Estimates for ideal, clean interfaces

B2 TiTc(100) with a hexagonal Nb5N6(0001) overlayer by ML-predicted r2SCAN+rVV10 → separation work 2.8 J/m^2
F-43m BeS(111)B on P63/mmc InGaO3(10-10) by ML-predicted r2SCAN+rVV10 → separation work 1.82 J/m^2
C2/m NbAs2(001) on Fd-3m Si(111) by ML-predicted r2SCAN+rVV10 (remark: this method failed a lab check: work of separation) → separation work 2.71 J/m^2
C2/m TiO(20-1) on Fm-3m NdTe(100) by ML-predicted r2SCAN+rVV10 → separation work 1.39 J/m^2
P63/m Nb3S4(10-10) on P-31m CdAs2O6(10-12) by ML-predicted r2SCAN+rVV10 (remark: this method failed a lab check: work of separation) → separation work 1.79 J/m^2
cubic LaTe(100) with a cubic TiC(100) overlayer by ML-predicted r2SCAN+rVV10 → separation work 1.39 J/m^2
Hf-terminated SrHfO3(010) (orthorhombic perovskite structure)–CuAu(101) interface by ML-predicted r2SCAN+rVV10 (remark: this method failed a lab check: a work of adhesion's change between two substrates) → ideal work of separation (W_sep) 1.11 J/m^2
rock-salt ThP(100) with an orthorhombic Nb2B3(010) overlayer by ML-predicted r2SCAN+rVV10 → separation work 2.51 J/m^2